monoclinic Tl3InAg4I16 (space group P21), (001) face by ML-r²SCAN+rVV10 => E_vac − E_VBM 6.2 eV
Ba2PbNb2O8 (space group R-3m), (21-31) surface by ML-DFT-r2SCAN => E_vac − E_VBM 5.6 eV
monoclinic RbAgMg2Si4S10F2 (space group C2/m), (001) face by ML-DFT-r2SCAN => E_vac − E_VBM 4.8 eV
monoclinic Ag2ZnIn2S5 (space group Cm), (010) face by ML-r²SCAN+rVV10 => E_vac − E_VBM 5.9 eV
Ge (space group P21), (001) surface by ML-DFT-r2SCAN => E_vac − E_VBM 4.9 eV
Cu2Nb2O7 (space group C2/c), (11-2) surface by ML-r²SCAN+rVV10 => E_vac − E_VBM 7.0 eV
InGeSe3 (space group P-31m), (0001) surface by ML-DFT-r2SCAN => E_vac − E_VBM 6.2 eV
trigonal Si2HCl (space group P3m1), (10-10) face by ML-r²SCAN+rVV10 => E_vac − E_VBM 5.6 eV
tetragonal MgZnS2 (space group I-42d), (110) face by ML-DFT-r2SCAN => E_vac − E_VBM 6.6 eV
LaLiSe2 (space group P21/c), (11-1) surface by ML-DFT-r2SCAN => E_vac − E_VBM 5.3 eV
monoclinic Cs4NaAgBi2 (space group C2/m), (11-2) face by ML-r²SCAN+rVV10 => E_vac − E_VBM 2.3 eV
orthorhombic LiAlGeO4 (space group Pna21), (010) face by ML-DFT-r2SCAN => E_vac − E_VBM 7.3 eV